Calculated results with some random noise added

h-BN, single O atom replacing N and an empty B lattice site side by side / approximate HSE06 (remark: v_B can rearrange into a lower defect) / binding energy for E_F pinned at mid-gap: 4.12 eV
2H-AlN, complex of Hf replacing an Al atom and Sc substituting for Al / approximate HSE06 / complex binding energy with E_F at the valence band's top: 0 eV
alpha-quartz SiO2 (P3221), aluminum replacing a silicon atom paired with carbon substituting for oxygen / approximate HSE06 (remark: Al_Si–C_O(-1) is lower with its parts further apart) / binding energy (positive if they attract) (Al_Si(-1) + C_O(0) → Al_Si–C_O(-1)): -0.43 eV
LiTaO3, Ni_int^0, rhombohedral / approximate r2SCAN / migration energy (within the (0 0 1) plane): 0.64 eV